Estimates, from a fitted model

# ML-estimated Debye temperature [K]
MoTaTi is 320
NaLi2BS3 is 310
TaRuSn is 260
Yb(CuGe)$_{2}$ is 280
SiRhIn4.95Cl0.05 is 220
MnN2 is 490
LaPd$_{2}$Y$_{2}$ is 160
Ca$_{0.95}$Mn$_{0.05}$F$_{2}$ is 500
Li3HfTaNb is 240
Mo$_{0.43}$Re$_{0.57}$ is 370
HoAs$_{3}$ (Cmcm) is 260
Ca$_{4}$Cd$_{2}$FeP$_{5}$ is 330
NbGdTi is 220
YGaAu$_{2}$ is 170
La$_{3}$Fe$_{4}$Ni$_{12}$B$_{5}$ is 370
I$_{0.75}$Ni$_{0.25}$ (Fm$\bar{3}$m) is 140
Mo$_{5}$Si$_{1.87}$P$_{1.13}$ is 440
LaPtGe3 (I4mm) is 280
PtGeAs is 340
ScB$_{2}$C$_{2}$ is 830
Cr$_{0.058}$Ir$_{0.522}$Rh$_{0.36}$Se$_{2}$ is 240
YCrIn$_{3}$PO$_{10}$ is 440
SrCo2Zn9 is 320
TiRh2Ga is 390